Surrogate-model predictions for possibly hypothetical materials:

We ran ML-r2SCAN on O solute in hcp Co at 500 K and found that its grain boundary segregation free energy is -0.9 eV.

When the Sr impurity in Ni at T = 550 K is calculated with ML-r2SCAN, the grain boundary segregation free energy is -2.2 eV.